Machine-learning estimates, not calculations

Compound; Method; Remark; Work of separation [J/m^2]
film of Bi2TeO6(010) on Ba4Sb2O(001); estimated r²SCAN+rVV10; -; 1.3
film of Ti2AlN(10-10) on scandium phosphate (110); estimated r²SCAN+rVV10; this method failed a lab check: work of separation; 0.88
Fd-3m LiGa(110) on Fddd Sc2S3(001); estimated r²SCAN+rVV10; this method failed a lab check: work of separation; 1.13
Fm-3m Al(110) on I-42d CuGaTe2(110); estimated r²SCAN+rVV10; this method failed a lab check: work of separation; 0.81
I-4 Cu2ZnSnS4(100) on R-3 La4Ti3O12(10-14); estimated r²SCAN+rVV10; -; 1.4
film of calcium oxide (100) on indium monoselenide (0001) (P6_3/mmc); estimated r²SCAN+rVV10; -; 0.36
film of lithium iodide (100) on cadmium diphosphide (100); estimated r²SCAN+rVV10; -; 0.35
film of Hf5Si3(0001) on hafnium monosilicide (001); estimated r²SCAN+rVV10; -; 3.68
film of HoRh(110) on PmPo(100); estimated r²SCAN+rVV10; -; 1.79
film of neodymium hexaboride (111) on PdCoO2(0001); estimated r²SCAN+rVV10; -; 4.43
film of thorium monoselenide (100) on indium(101); estimated r²SCAN+rVV10; -; 1.29
film of gold(111) on tin disulfide (0001); estimated r²SCAN+rVV10; this method failed a lab check: work of separation; 0.47
Sc(0001) on YAlO3(001) (orthorhombic perovskite structure); estimated r²SCAN+rVV10; this method failed a lab check: a work of adhesion's change between two substrates; 2.52
P4/mmm BaNb7O9(001) on Pm-3m YbIn(100); estimated r²SCAN+rVV10; -; 1.85
Pnma Ni2Si(101) on R-3 BiI3(01-12); estimated r²SCAN+rVV10; this method failed a lab check: work of separation; 1.14
film of V3Sn(100) on cadmium bromide (0001); estimated r²SCAN+rVV10; this method failed a lab check: work of separation; 0.62
Cmcm SrSn(111) on I-42d MgGeP2(110); estimated r²SCAN+rVV10; this method failed a lab check: work of separation; 1.27
film of scandium nitride (100) on tungsten disulfide (0001); estimated r²SCAN+rVV10; -; 0.47
sodium(110)/nickel germanide (111); estimated r²SCAN+rVV10; this method has passed no lab check, and failed one on pairs that react; 1.3
P63/mmc Ta4AlC3(0001) on C2/m TaSb2(10-1); estimated r²SCAN+rVV10; -; 2.41
film of lanthanum oxysulfide (0001) on barium triselenide (100); estimated r²SCAN+rVV10; -; 0.99
film of scandium dodecaboride (110) on YNiSb(110); estimated r²SCAN+rVV10; this method failed a lab check: work of separation; 2.69
P63/mmc Mg(0001) on Pm-3m HfRu(111); estimated r²SCAN+rVV10; -; 3.24
film of SrPd2(100) on TmMg(110); estimated r²SCAN+rVV10; -; 2.75
film of SrZn2As2(10-11) on strontium orthotitanate (110); estimated r²SCAN+rVV10; -; 0.64
film of TiRu(111) on TiW(111) [bcc (111)]; estimated r²SCAN+rVV10; -; 6.88
Fm-3m LuS(100) on R-3m Bi(0001); estimated r²SCAN+rVV10; -; 0.83
film of Nb3Se4(11-20) on Ti3Se4(11-20); estimated r²SCAN+rVV10; -; 1.61
calcium(001)/yttrium disilicate (110); estimated r²SCAN+rVV10; this method failed a lab check: a work of adhesion's change between two substrates; 1
film of lutetium monosulfide (100) on lanthanum antimonide (100); estimated r²SCAN+rVV10; -; 0.81
film of TmAu(111) on LiGa(110); estimated r²SCAN+rVV10; -; 1.89
P63/mmc Zr(10-10) on I41/a CaWO4(101); estimated r²SCAN+rVV10; this method failed a lab check: work of separation; 1.5